Estimates for ideal, clean interfaces

ML-r2SCAN+rVV10 predicts that Fm-3m YSe(100) on Fm-3m Au(111) has a work of separation of 2.01 J/m².